Machine-learning estimates, not calculations

| Compound | Space group | System | Theory | Remark | Result |
|---|---|---|---|---|---|
| monoclinic Ga2O3 | - | nearest-neighbor As(O)–Te(O) pair | estimated hybrid DFT (HSE06) | shallow levels aren't counted | acceptor ionization energy (0/−) 2.87 eV |
| wurtzite AlN | P63mc | Cl on N's site next to interstitial Cr | ML-hybrid DFT (HSE06) | - | complex binding energy for (Cl(N)-Cr(i))^{••} formed from Cl(N)^{••} + Cr(i)^{×} (energy cost of separating the pair) 0.48 eV |
| HfZrO4 (hafnium zirconium oxide) | Pc | nearest-neighbor La(Zr)–Cu(i) pair, atomically ordered alloy | ML-hybrid DFT (HSE06) | - | complex binding energy for Fermi level in the middle of the gap (energy cost of separating the pair) 0.33 eV |
| β-Si3N4 | P63/m | nearest-neighbor Al(Si)–Be(Si) pair | surrogate hybrid DFT (HSE06) | shallow levels aren't counted | (2−/3−) triple acceptor level above the valence band 2.49 eV |